Rough figures, taken from calculations and perturbed at random.

The approximate HSE06 hybrid DFT result for the pairing energy (positive if bound) for neutral pair from neutral constituents of an O–Ta defect pair (O_Se–Ta_W) in 2H-WSe2 is 0.58 eV.
For Al on Ga's site next to a vacancy of O in beta-Ga2O3 (C2/m), the pairing energy (positive if bound) for neutral pair from neutral constituents expected from approximate HSE06 hybrid DFT is 0.19 eV.
For an Al–N defect pair (Al_La–N_O) in hexagonal La2O3 (P-3m1, no. 164), the approximate HSE06 hybrid DFT pairing energy (positive if bound) for neutral pair from neutral constituents is -0.03 eV.
The approximate HSE06 hybrid DFT value of the pairing energy (positive if bound) for neutral pair from neutral constituents for a Si–Ti defect pair (Si_Al–Ti_Al) in alpha-Al2O3 (R-3c, no. 167) is about 1.93 eV.
As for a F–N defect pair (F_O–N_O) in theta-Al2O3, the pairing energy (positive if bound) for neutral pair from neutral constituents with approximate HSE06 hybrid DFT comes out at about 4.19 eV.
This section concerns a B–Ga defect pair (B_Al–Ga_Al) in wurtzite AlN, whose pairing energy (positive if bound) for neutral pair from neutral constituents in approximate HSE06 hybrid DFT is about 0.2 eV.
The entry for a Ti–H defect pair (Ti_Mo–H_i) in molybdenite (MoS2) (P6_3/mmc, no. 194) records the approximate HSE06 hybrid DFT pairing energy (positive if bound) for neutral pair from neutral constituents as 1.65 eV.
As for a B–Se defect pair (B_Ga–Se_As) in zincblende GaAs, the pairing energy (positive if bound) for neutral pair from neutral constituents with approximate HSE06 hybrid DFT comes out at -0.6 eV.
Based on approximate HSE06 hybrid DFT, the pairing energy (positive if bound) for neutral pair from neutral constituents for a F–H defect pair (F_S–H_i) in 2H-MoS2 (P6_3/mmc, no. 194) is estimated at about 1.4 eV.
